# Learned estimates of DFT results for possibly hypothetical materials

Sc$_{2}$BiI$_{2}$ in R$\bar{3}$m was studied in ML-r²SCAN+D4, where its bulk modulus equals 24 GPa.